Surrogate-model predictions

Crystal, Method, Remark, Work of separation per unit area [J/m²]
hexagonal Co (0001)/hexagonal ZnS (0001)A [4H polytype] interface, ML-predicted r2SCAN+rVV10, this method failed a lab check: work of separation, 1.59
cubic ScNi2 (111)/trigonal V6C5 (0001) interface, ML-predicted r2SCAN+rVV10, -, 4.99